According to ML-r²SCAN+rVV10, amorphous Al0.68La0.32O1.327N0.115 (remark: a learned potential made the glass) has an average cation coordination number of 5.11.
According to ML-r²SCAN+rVV10, amorphous 49Y2O3·34Al2O3·17La2O3 (remark: a learned potential made the glass) has an average cation coordination number of 5.70.
At the ML-r²SCAN+rVV10 level, amorphous Nb42Ti34La24 oxide (remark: a learned potential made the glass) shows an average cation coordination number of 6.15.
According to ML-r²SCAN+rVV10, amorphous Al61Si24B15 oxynitride with 20% N (remark: a learned potential made the glass) has an average cation coordination number of 4.12.
According to ML-r²SCAN+rVV10, amorphous Hf0.58Sr0.42O1.149N0.287 (remark: a learned potential made the glass) has an average cation coordination number of 5.88.
At the ML-r²SCAN+rVV10 level, amorphous Zr63Ba23Te14 oxide (remark: a learned potential made the glass) shows an average cation coordination number of 6.20.
At the ML-r²SCAN+rVV10 level, amorphous Ti0.74B0.26O0.896N0.649 (remark: a learned potential made the glass) shows an average cation coordination number of 4.76.
At the ML-r²SCAN+rVV10 level, amorphous 52SnO2·34ZnO·14ZrO2 (remark: a learned potential made the glass) shows an average cation coordination number of 5.47.
According to ML-r²SCAN+rVV10, amorphous 86.4ZnO·13.6Al2O3 (remark: a learned potential made the glass) has an average cation coordination number of 4.13.
According to ML-r²SCAN+rVV10, amorphous 61.5La2O3·29.1HfO2·9.4Sc2O3 (remark: a learned potential made the glass) has an average cation coordination number of 6.41.
At the ML-r²SCAN+rVV10 level, amorphous Ba34Zn31Bi27Nb8 oxide (remark: a learned potential made the glass) shows an average cation coordination number of 5.03.
According to ML-r²SCAN+rVV10, amorphous Zr69Al20Y6Hf5 oxide (remark: a learned potential made the glass) has an average cation coordination number of 6.18.
According to ML-r²SCAN+rVV10, amorphous Zr0.46La0.39Si0.09Al0.06O1.57N0.137 (remark: a learned potential made the glass) has an average cation coordination number of 6.20.
According to ML-r²SCAN+rVV10, amorphous 68.4SiO2·31.6Y2O3 (remark: a learned potential made the glass) has an average cation coordination number of 5.26.
According to ML-r²SCAN+rVV10, amorphous 37.9Al2O3·31.7ZrO2·17.9SiO2·12.4GeO2 (remark: a learned potential made the glass) has an average cation coordination number of 4.91.
According to ML-r²SCAN+rVV10, amorphous Al59Na27P14 oxide (remark: a learned potential made the glass) has an average cation coordination number of 4.55.
According to ML-r²SCAN+rVV10, amorphous Y72Si28 oxide (remark: a learned potential made the glass) has an average cation coordination number of 5.81.
At the ML-r²SCAN+rVV10 level, amorphous Ti46Nb38La16 oxide (remark: a learned potential made the glass) shows an average cation coordination number of 6.00.
According to ML-r²SCAN+rVV10, amorphous Hf0.61Ba0.39O1.337N0.182 (remark: a learned potential made the glass) has an average cation coordination number of 6.12.
According to ML-r²SCAN+rVV10, amorphous 65.1ZrO2·9.5Ta2O5·8.9Y2O3·16.6SiO2 (remark: a learned potential made the glass) has an average cation coordination number of 6.08.
According to ML-r²SCAN+rVV10, amorphous 44SnO2·42ZnO·14GeO2 (remark: a learned potential made the glass) has an average cation coordination number of 5.09.
At the ML-r²SCAN+rVV10 level, amorphous 50Al2O3·44B2O3·6La2O3 (remark: a learned potential made the glass) shows an average cation coordination number of 4.10.
At the ML-r²SCAN+rVV10 level, amorphous Hf0.63Si0.37O1.042N0.639 (remark: a learned potential made the glass) shows an average cation coordination number of 5.26.
According to ML-r²SCAN+rVV10, amorphous 69.5Ta2O5·15.3SnO2·15.3SiO2 (remark: a learned potential made the glass) has an average cation coordination number of 5.45.
At the ML-r²SCAN+rVV10 level, amorphous Si0.8Al0.2O0.551N0.899 (remark: a learned potential made the glass) shows an average cation coordination number of 4.04.
At the ML-r²SCAN+rVV10 level, amorphous Si60B21Ni19 oxide (remark: a learned potential made the glass) shows an average cation coordination number of 3.82.
According to ML-r²SCAN+rVV10, amorphous 75.8SnO2·9.9Ta2O5·14.3WO3 (remark: a learned potential made the glass) has an average cation coordination number of 5.75.
At the ML-r²SCAN+rVV10 level, amorphous 36.1Ta2O5·63.9SrO (remark: a learned potential made the glass) shows an average cation coordination number of 6.28.
According to ML-r²SCAN+rVV10, amorphous Si51Al42Sr7 oxide (remark: a learned potential made the glass) has an average cation coordination number of 4.32.
According to ML-r²SCAN+rVV10, amorphous 55Na2O·35Nb2O5·10K2O (remark: a learned potential made the glass) has an average cation coordination number of 5.46.
At the ML-r²SCAN+rVV10 level, amorphous 58.6In2O3·21.6Ga2O3·19.8SnO2 (remark: a learned potential made the glass) shows an average cation coordination number of 5.44.
At the ML-r²SCAN+rVV10 level, amorphous La0.69Hf0.31O1.51N0.096 (remark: a learned potential made the glass) shows an average cation coordination number of 6.38.